compound & space group & case & functional & remark & result \\
\hline
Nb3Co on amorphous SiO2 & - & - & ML-r²SCAN & a learned potential made the glass; this method failed a lab check & gate electrode EWF 3.93 eV \\
TlHg$_3$Cl$_7$ & C2/m & - & ML-r²SCAN+rVV10 & - & hole effective mass m$_h$* 2.10 m_0 \\
Ba$_2$In$_2$(B$_2$O$_5$)(BO$_3$)$_2$ & C2/c & V$_{\mathrm{B}}$ & ML-r²SCAN with HSE06 band edges & further charges may be stable & charge-state transition level (0/−) referenced to the VBM 2.39 eV \\
Zn0.4375Cd0.5625Se/Hg0.0625Mg0.9375S0.8125Te0.1875 on ZnSe0.5625Te0.4375(001) & - & - & ML-HSE06 + spin-orbit coupling & this method failed a lab check & conduction-band offset (Hg$_{0.0625}$Mg$_{0.9375}$S$_{0.8125}$Te$_{0.1875}$ minus Zn$_{0.4375}$Cd$_{0.5625}$Se) 0.75 eV \\
amorphous Ho0.9Y0.1O1.5 on GaN & - & - & ML-r²SCAN with hybrid band edges & a learned potential made the glass; this method failed a lab check; 4f levels left out & CBO (barrier for electrons) 1.26 eV \\
stack with a mixed oxide of lanthanum (50%) and sodium (50%) between amorphous SiO$_2$ and amorphous HfO$_2$ at a coverage of 10.9×10¹⁴ cations/cm² & - & - & ML-r²SCAN & a learned potential made the glass; this method failed a lab check; the HfO2 is largely crystalline & threshold voltage shift ΔV$_{th}$ -1.200 V \\
Al$_3$Cr on an amorphous HfO$_2$ substrate & - & - & ML-r²SCAN & a learned potential made the glass & ideal work of separation with unrelaxed surfaces 1.81 J/m2 \\
largely disordered PbCr on an amorphous HfO$_2$ substrate, interfacial oxygen 4.5 nm⁻² & - & - & ML-r²SCAN & a learned potential made the glass & ideal work of separation with unrelaxed surfaces 2.13 J/m2 \\
In$_{0.375}$Ga$_{0.625}$As$_{0.875}$Sb$_{0.125}$/In$_{0.875}$Al$_{0.125}$P heterostructure, pseudomorphic on GaSb(001) & - & - & ML-HSE06 + spin-orbit coupling & this method failed a lab check & valence-band offset (In$_{0.375}$Ga$_{0.625}$As$_{0.875}$Sb$_{0.125}$ minus In$_{0.875}$Al$_{0.125}$P) 0.53 eV \\
Ta$_3$Sb on an amorphous ZrO$_2$ substrate, interfacial oxygen 7 nm⁻² & - & - & ML-r²SCAN & a learned potential made the glass & ideal work of separation with unrelaxed surfaces 2.52 J/m2 \\
MnCr$_2$S$_4$ & Fd$\bar{3}$m & - & ML-r²SCAN & without LO-TO splitting & top zone-centre optical mode 375 cm⁻¹ \\
MoBa on amorphous SiO2 & - & - & ML-r²SCAN & a learned potential made the glass & ideal work of separation with unrelaxed surfaces 2.43 J/m2 \\
GaAs(001)/Ti$_2$Ga$_3$ interface & - & - & ML-r²SCAN & - & interface energy 0.76 J/m2 \\
CaSnO$_3$(10$\bar{1}$4) [R$\bar{3}$]/PtTe(0001) [R$\bar{3}$m] interface & - & - & ML-r²SCAN+rVV10 & this method failed a lab check & separation work 0.48 J/m2 \\
amorphous SiO2/HfO2 with an oxide layer of 50% Ce and 50% In, at 3.6×10¹⁴ cations/cm² & - & - & ML-r²SCAN & a learned potential made the glass; this method failed a lab check; the HfO2 is largely crystalline & threshold voltage shift ΔV$_{th}$ -0.341 V \\
MgNiPt$_2$ & Cmmm & - & ML-r²SCAN & - & bulk elastic modulus 184 GPa \\
LiZnGaSe$_3$ & I$\bar{4}$2d & - & ML-HSE06 & - & predicted band gap E$_g$ 2.80 eV \\
Ca$_3$MgCdO$_5$ & P3m1 & V$_{\mathrm{Ca}}$, in the growth that favours it most & ML-r²SCAN with HSE06 band edges & further charges may be stable & formation energy for E$_F$ in the middle of the band gap 0.98 eV \\
a-Se-Te-As-Ge (22 at.% Te, 12 at.% As and 12 at.% Ge, balance Se) & - & - & an ML model of a learned potential & - & mass density 4.49 g/cm^3 \\
BiScO$_3$ & R3c & - & ML-r²SCAN & - & optical permittivity ε$_{opt}$ 5.36 \\
CaSrPdTiO$_6$ (1 1 0) & F$\bar{4}$3m & - & ML-r²SCAN+rVV10 & - & VBM depth below vacuum 6.36 eV \\
a-Se-Te-Ge (21 at.% Te and 7 at.% Ge, balance Se) & - & - & ML-r²SCAN & a learned potential made the glass & low-frequency dielectric constant 13.7 \\
1L-MoS$_2$ on an IrTe$_2$ electrode & - & - & ML-r²SCAN+rVV10 with HSE06 band edges & this method failed a lab check & Schottky barrier to the conduction band 0.79 eV \\
MgB2SnN4 & Pc & - & ML-G0W0 with spin-orbit coupling & - & predicted band gap E$_g$ 4.15 eV \\